Machine-learning estimates, not calculations

P63/mmc Tc(0001) on P-31m SrSb2O6(11-20) was studied in ML-predicted r2SCAN+rVV10 (remark: this method failed a lab check: work of separation), where its work of separation equals 2.8 J/m2.
Within ML-predicted r2SCAN+rVV10, cubic Co$_{2}$MnGa(111)/tetragonal Gd$_{2}$BiO$_{2}$(101) is found to have a work of separation of 2.2 J/m2.
tetragonal SnO(001)/orthorhombic Y$_{3}$TaO$_{7}$(010) was studied in ML-predicted r2SCAN+rVV10, where its work of separation equals 0.6 J/m2.
cubic Rh(100)/cubic DyH$_{2}$(111) was studied in ML-predicted r2SCAN+rVV10, where its work of separation equals 3.4 J/m2.
Within ML-predicted r2SCAN+rVV10, R-3m RbDyS2(10-14) on I-42d ZnSnSb2(110) is found to have a work of separation of 0.6 J/m2.
cubic AlSb(111)B/hexagonal CdSe(0001)B was studied in ML-predicted r2SCAN+rVV10, where its work of separation equals 1 J/m2.
Within ML-predicted r2SCAN+rVV10, TiN(001) on a ZrC(001) substrate (remark: this method has passed no lab check, and failed one on pairs that react) is found to have a work of separation of 1.4 J/m2.
Within ML-predicted r2SCAN+rVV10, tetragonal TiAl$_{3}$(001)/tetragonal HfO$_{2}$(100) (remark: this method failed a lab check: work of separation) is found to have a work of separation of 1.7 J/m2.
Within ML-predicted r2SCAN+rVV10, Ce(111) on a Ti-terminated Ti$_{2}$AlN(0001) substrate (remark: this method has passed no lab check, and failed one on pairs that react) is found to have a work of separation of 3.1 J/m2.
monoclinic TaTe$_{2}$(20-1)/trigonal AgScSe$_{2}$(10-10) was studied in ML-predicted r2SCAN+rVV10 (remark: this method failed a lab check: work of separation), where its work of separation equals 0.3 J/m2.
Within ML-predicted r2SCAN+rVV10, cubic YNi$_{2}$(110)/cubic Pt(100) is found to have a work of separation of 5 J/m2.
Within ML-predicted r2SCAN+rVV10, P213 PdGa(111) on Cmcm Nb2B3(010) is found to have a work of separation of 4.1 J/m2.
Within ML-predicted r2SCAN+rVV10, Pd(001) on YF3(010) (β-YF3 structure) (remark: this method failed a lab check: a work of adhesion's change between two substrates) is found to have a work of separation of 0.5 J/m2.
tetragonal ZrH$_{2}$(101)/cubic PbTe(110) was studied in ML-predicted r2SCAN+rVV10 (remark: this method failed a lab check: work of separation), where its work of separation equals 0.8 J/m2.
W(110) on a 4H-type SiC(10−10) substrate was studied in ML-predicted r2SCAN+rVV10 (remark: this method failed its lab check), where its work of separation equals 3.9 J/m2.
Within ML-predicted r2SCAN+rVV10, cubic Pt(111)/hexagonal Pd$_{2}$Si(11-21) is found to have a work of separation of 3.9 J/m2.
Fm-3m Ag(111) on P63/mmc Mg(10-10) was studied in ML-predicted r2SCAN+rVV10, where its work of separation equals 1.8 J/m2.
rhombohedral MoS$_{2}$(0001)/cubic InP(110) was studied in ML-predicted r2SCAN+rVV10, where its work of separation equals 0.3 J/m2.
Fm-3m Ni(111) on Ibam Ba2ZnAs2(010) was studied in ML-predicted r2SCAN+rVV10 (remark: this method failed a lab check: work of separation), where its work of separation equals 1.4 J/m2.
Within ML-predicted r2SCAN+rVV10, I4/mmm WSi2(110) on Pm-3m AuZn(111) is found to have a work of separation of 2.7 J/m2.
Within ML-predicted r2SCAN+rVV10, Zr(0001) on a HfN(110) substrate (remark: this method has passed no lab check, and failed one on pairs that react) is found to have a work of separation of 4.1 J/m2.
Within ML-predicted r2SCAN+rVV10, monoclinic Pt$_{5}$Se$_{4}$(001)/cubic PtSn$_{2}$(110) is found to have a work of separation of 1.3 J/m2.
P63/mmc MnBi(10-10) on Pnma Ir2Si(010) was studied in ML-predicted r2SCAN+rVV10, where its work of separation equals 2.4 J/m2.
Within ML-predicted r2SCAN+rVV10, orthorhombic Ag$_{3}$AsS$_{4}$(010)/cubic GaP(111)A is found to have a work of separation of 0.9 J/m2.
orthorhombic KAs(001)/cubic SnTe(110) was studied in ML-predicted r2SCAN+rVV10, where its work of separation equals 0.6 J/m2.
cubic TmMg(100)/tetragonal TaBO$_{4}$(110) was studied in ML-predicted r2SCAN+rVV10 (remark: this method failed a lab check: work of separation), where its work of separation equals 2.4 J/m2.
Within ML-predicted r2SCAN+rVV10, P-6m2 InSe(0001) on I4/mmm Th2N2Te(101) is found to have a work of separation of 0.5 J/m2.
Within ML-predicted r2SCAN+rVV10, hexagonal C(0001)/hexagonal Mg(0001) is found to have a work of separation of 0.2 J/m2.
cubic TiTc(100)/orthorhombic P(010) was studied in ML-predicted r2SCAN+rVV10 (remark: this method failed a lab check: work of separation), where its work of separation equals 4.9 J/m2.
Within ML-predicted r2SCAN+rVV10, cubic PbSe(100)/tetragonal BPO$_{4}$(100) is found to have a work of separation of 0.3 J/m2.
hexagonal LiPd(0001)/monoclinic ScNbO$_{4}$(110) was studied in ML-predicted r2SCAN+rVV10 (remark: this method failed a lab check: work of separation), where its work of separation equals 1.3 J/m2.
cubic ZrB$_{12}$(100)/tetragonal TiAl$_{3}$(001) was studied in ML-predicted r2SCAN+rVV10, where its work of separation equals 4.3 J/m2.